# Learned estimates of DFT results for known or invented materials (not calculations)

ML-r2SCAN meta-GGA predicts that AcAgS2 in Pmc21 has an E<sub>f</sub> of -1.62 eV/atom. ML-r2SCAN meta-GGA predicts that triclinic BaSeO<sub>2</sub>(SO<sub>4</sub>) in P-1 has an E<sub>f</sub> of -1.77 eV/atom.